formula; space group; method; elastic shear modulus [GPa]
Zr10OS11; C2/m; ML-r²SCAN; 59